Output of a DFT surrogate for materials that may not exist (not simulated directly):

Ta<sub>4</sub>W<sub>3</sub>C<sub>8</sub> (I4/mmm, #139) by ML-r2SCAN => estimated bandgap energy 0.0 eV
crystalline RuTa/a-ZrO<sub>2</sub>, with 2 O/nm² at the interface by ML-r2SCAN (remark: a learned potential made the glass; this method failed a lab check) => effective work function 4.0 eV
Nb<sub>6</sub>Dy<sub>5</sub> (P4bm, #100) by ML-r2SCAN, quasi-harmonic to first order => α<sub>V</sub>/3 at 300 K (r2SCAN) 8 ppm/°C
GeS(100)/Rb<sub>2</sub>CaH<sub>4</sub>(001) heterointerface by ML-r2SCAN+rVV10 with HSE06 band edges => band offset VBM(GeS) − VBM(Rb<sub>2</sub>CaH<sub>4</sub>) 0.7 eV